A fitted model's guesses.

| compound | method | remark | result |
|---|---|---|---|
| Ge/Si₀.₁₅₆₂₅Ge₀.₇₅Sn₀.₀₉₃₇₅ heterojunction on a (001) GaAs substrate | ML-HSE06 + spin-orbit coupling | this method failed a lab check | ΔEv (Ge relative to Si₀.₁₅₆₂₅Ge₀.₇₅Sn₀.₀₉₃₇₅) -0.06 eV |
| InAsSb (6.25% Sb)/InAsP (87.5% P) heterojunction on a (110) In₀.₉₃₇₅Ga₀.₀₆₂₅As substrate | ML-HSE06 + spin-orbit coupling | this method failed a lab check | ΔEv (InAs₀.₉₃₇₅Sb₀.₀₆₂₅ relative to InAs₀.₁₂₅P₀.₈₇₅) 0.38 eV |
| InGaP (25% In)/Si heterojunction on a (001) GaAs substrate | ML-HSE06 + spin-orbit coupling | this method failed a lab check | ΔEv (In₀.₂₅Ga₀.₇₅P relative to Si) -0.23 eV |
| InGaAs (93.75% In)/In₀.₁₂₅Ga₀.₈₇₅As₀.₁₂₅Sb₀.₈₇₅ heterojunction on a (001) InP substrate | ML-HSE06 + spin-orbit coupling | this method failed a lab check | ΔEv (In₀.₉₃₇₅Ga₀.₀₆₂₅As relative to In₀.₁₂₅Ga₀.₈₇₅As₀.₁₂₅Sb₀.₈₇₅) -0.67 eV |
| In0.3125Al0.5625Ga0.125Sb/GaAs0.0625Sb0.9375 on InAs0.625Sb0.375(001) | ML-HSE06 + spin-orbit coupling | this method failed a lab check | ΔEv (In₀.₃₁₂₅Al₀.₅₆₂₅Ga₀.₁₂₅Sb relative to GaAs₀.₀₆₂₅Sb₀.₉₃₇₅) -0.33 eV |
| HgZnS (56.25% Hg)/GaAs heterojunction on a (001) InP substrate | ML-HSE06 + spin-orbit coupling | this method failed a lab check | ΔEv (Hg₀.₅₆₂₅Zn₀.₄₃₇₅S relative to GaAs) -0.88 eV |
| AlGaAs (87.5% Al)/MgSe heterojunction on a (110) GaAs substrate | ML-HSE06 + spin-orbit coupling | this method failed a lab check | ΔEv (Al₀.₈₇₅Ga₀.₁₂₅As relative to MgSe) 1.50 eV |
| In₀.₂₅Al₀.₁₂₅Ga₀.₆₂₅N/In₀.₁₈₇₅Al₀.₅₆₂₅Ga₀.₂₅N heterojunction on a (0001) GaN substrate | ML-HSE06 + spin-orbit coupling | this method failed a lab check | ΔEv (In₀.₂₅Al₀.₁₂₅Ga₀.₆₂₅N relative to In₀.₁₈₇₅Al₀.₅₆₂₅Ga₀.₂₅N) 0.34 eV |
| InAlAs (6.25% In)/AlGaAs (87.5% Al) heterojunction on a (110) Ge substrate | ML-HSE06 + spin-orbit coupling | this method failed a lab check | ΔEv (In₀.₀₆₂₅Al₀.₉₃₇₅As relative to Al₀.₈₇₅Ga₀.₁₂₅As) 0.01 eV |
| AlGaAs (62.5% Al)/In₀.₁₂₅Al₀.₁₂₅Ga₀.₇₅As₀.₈₁₂₅Sb₀.₁₈₇₅ heterojunction on a (001) GaAs substrate | ML-HSE06 + spin-orbit coupling | this method failed a lab check | ΔEv (Al₀.₆₂₅Ga₀.₃₇₅As relative to In₀.₁₂₅Al₀.₁₂₅Ga₀.₇₅As₀.₈₁₂₅Sb₀.₁₈₇₅) -0.65 eV |
| InAlSb (12.5% In)/InAlSb (6.25% In) heterojunction on a (001) InP substrate | ML-HSE06 + spin-orbit coupling | this method failed a lab check | ΔEv (In₀.₁₂₅Al₀.₈₇₅Sb relative to In₀.₀₆₂₅Al₀.₉₃₇₅Sb) 0.05 eV |
| AlGaSb (68.75% Al)/InAs heterojunction on a (001) AlAs₀.₃₇₅Sb₀.₆₂₅ substrate | ML-HSE06 + spin-orbit coupling | this method failed a lab check | ΔEv (Al₀.₆₈₇₅Ga₀.₃₁₂₅Sb relative to InAs) 0.41 eV |
| InAs/GaP on GaAs0.9375P0.0625(001) | ML-HSE06 + spin-orbit coupling | this method failed a lab check | ΔEv (InAs relative to GaP) 0.67 eV |
| In₀.₃₁₂₅Al₀.₆₈₇₅As₀.₃₇₅Sb₀.₆₂₅/MgSeTe (37.5% Te) heterojunction on a (001) GaSb substrate | ML-HSE06 + spin-orbit coupling | this method failed a lab check | ΔEv (In₀.₃₁₂₅Al₀.₆₈₇₅As₀.₃₇₅Sb₀.₆₂₅ relative to MgSe₀.₆₂₅Te₀.₃₇₅) 1.39 eV |
| In₀.₄₃₇₅Ga₀.₅₆₂₅As₀.₈₇₅P₀.₁₂₅/In₀.₆₈₇₅Al₀.₁₈₇₅Ga₀.₁₂₅P heterojunction on a (110) InP substrate | ML-HSE06 + spin-orbit coupling | this method failed a lab check | ΔEv (In₀.₄₃₇₅Ga₀.₅₆₂₅As₀.₈₇₅P₀.₁₂₅ relative to In₀.₆₈₇₅Al₀.₁₈₇₅Ga₀.₁₂₅P) 0.44 eV |
| InAlP (75% In)/In₀.₅₆₂₅Al₀.₂₅Ga₀.₁₈₇₅As heterojunction on a (001) InP substrate | ML-HSE06 + spin-orbit coupling | this method failed a lab check | ΔEv (In₀.₇₅Al₀.₂₅P relative to In₀.₅₆₂₅Al₀.₂₅Ga₀.₁₈₇₅As) -0.37 eV |
| InAsP (81.25% P)/Al₀.₅Ga₀.₅As₀.₃₇₅Sb₀.₆₂₅ heterojunction on a (001) InP substrate | ML-HSE06 + spin-orbit coupling | this method failed a lab check | ΔEv (InAs₀.₁₈₇₅P₀.₈₁₂₅ relative to Al₀.₅Ga₀.₅As₀.₃₇₅Sb₀.₆₂₅) -0.64 eV |
| InP/Hg₀.₄₃₇₅Zn₀.₅Mg₀.₀₆₂₅Se₀.₈₁₂₅Te₀.₁₈₇₅ heterojunction on a (110) GaAs substrate | ML-HSE06 + spin-orbit coupling | this method failed a lab check | ΔEv (InP relative to Hg₀.₄₃₇₅Zn₀.₅Mg₀.₀₆₂₅Se₀.₈₁₂₅Te₀.₁₈₇₅) -0.13 eV |
| GaAs/Al0.1875Ga0.8125As0.125P0.875 on GaP(110) | ML-HSE06 + spin-orbit coupling | this method failed a lab check | ΔEv (GaAs relative to Al₀.₁₈₇₅Ga₀.₈₁₂₅As₀.₁₂₅P₀.₈₇₅) 0.79 eV |
| InGaAs (50% In)/GaAsSb (62.5% Sb) heterojunction on a (001) AlAs₀.₃₇₅Sb₀.₆₂₅ substrate | ML-HSE06 + spin-orbit coupling | this method failed a lab check | ΔEv (In₀.₅Ga₀.₅As relative to GaAs₀.₃₇₅Sb₀.₆₂₅) -0.37 eV |
| In0.25Ga0.75As/Al0.4375Ga0.5625As0.9375Sb0.0625 on In0.25Al0.75As(001) | ML-HSE06 + spin-orbit coupling | this method failed a lab check | ΔEv (In₀.₂₅Ga₀.₇₅As relative to Al₀.₄₃₇₅Ga₀.₅₆₂₅As₀.₉₃₇₅Sb₀.₀₆₂₅) 0.12 eV |
| InGaP (31.25% In)/Al₀.₄₃₇₅Ga₀.₅₆₂₅As₀.₇₅Sb₀.₂₅ heterojunction on a (001) GaAs substrate | ML-HSE06 + spin-orbit coupling | this method failed a lab check | ΔEv (In₀.₃₁₂₅Ga₀.₆₈₇₅P relative to Al₀.₄₃₇₅Ga₀.₅₆₂₅As₀.₇₅Sb₀.₂₅) -0.60 eV |
| MgSe0.875Te0.125/Zn0.5625Mg0.4375Se0.125Te0.875 on GaSb(001) | ML-HSE06 + spin-orbit coupling | this method failed a lab check | ΔEv (MgSe₀.₈₇₅Te₀.₁₂₅ relative to Zn₀.₅₆₂₅Mg₀.₄₃₇₅Se₀.₁₂₅Te₀.₈₇₅) -1.00 eV |
| ZnSSe (68.75% Se)/AlAs heterojunction on a (001) GaAs substrate | ML-HSE06 + spin-orbit coupling | this method failed a lab check | ΔEv (ZnS₀.₃₁₂₅Se₀.₆₈₇₅ relative to AlAs) -0.57 eV |
| SiGe (34.375% Ge)/SiGe (6.25% Ge) heterojunction on a (110) Si₀.₇₁₈₇₅Ge₀.₂₈₁₂₅ substrate | ML-HSE06 + spin-orbit coupling | this method failed a lab check | ΔEv (Si₀.₆₅₆₂₅Ge₀.₃₄₃₇₅ relative to Si₀.₉₃₇₅Ge₀.₀₆₂₅) 0.21 eV |
| Al0.375Ga0.625N/In0.125Al0.875N on GaN(0001) | ML-HSE06 + spin-orbit coupling | this method failed a lab check | ΔEv (Al₀.₃₇₅Ga₀.₆₂₅N relative to In₀.₁₂₅Al₀.₈₇₅N) 0.18 eV |
| InGaSb (25% In)/InAlSb (25% In) heterojunction on a (001) GaSb substrate | ML-HSE06 + spin-orbit coupling | this method failed a lab check | ΔEv (In₀.₂₅Ga₀.₇₅Sb relative to In₀.₂₅Al₀.₇₅Sb) 0.33 eV |
| AlGaSb (93.75% Al)/In₀.₂₅Al₀.₅Ga₀.₂₅As₀.₈₇₅P₀.₁₂₅ heterojunction on a (001) In₀.₈₇₅Al₀.₁₂₅As substrate | ML-HSE06 + spin-orbit coupling | this method failed a lab check | ΔEv (Al₀.₉₃₇₅Ga₀.₀₆₂₅Sb relative to In₀.₂₅Al₀.₅Ga₀.₂₅As₀.₈₇₅P₀.₁₂₅) 0.40 eV |
| ZnSSe (75% Se)/ZnSe heterojunction on a (001) InP substrate | ML-HSE06 + spin-orbit coupling | this method failed a lab check | ΔEv (ZnS₀.₂₅Se₀.₇₅ relative to ZnSe) -0.06 eV |
| AlAs0.375Sb0.625/In0.0625Al0.9375As0.5Sb0.5 on InP(001) | ML-HSE06 + spin-orbit coupling | this method failed a lab check | ΔEv (AlAs₀.₃₇₅Sb₀.₆₂₅ relative to In₀.₀₆₂₅Al₀.₉₃₇₅As₀.₅Sb₀.₅) 0.12 eV |
| In0.5Al0.5As0.5625Sb0.4375/In0.4375Ga0.5625As0.5Sb0.5 on GaSb(001) | ML-HSE06 + spin-orbit coupling | this method failed a lab check | ΔEv (In₀.₅Al₀.₅As₀.₅₆₂₅Sb₀.₄₃₇₅ relative to In₀.₄₃₇₅Ga₀.₅₆₂₅As₀.₅Sb₀.₅) -0.27 eV |
| InP/Al0.5Ga0.5As0.625Sb0.375 on In0.125Al0.875Sb(001) | ML-HSE06 + spin-orbit coupling | this method failed a lab check | ΔEv (InP relative to Al₀.₅Ga₀.₅As₀.₆₂₅Sb₀.₃₇₅) -0.45 eV |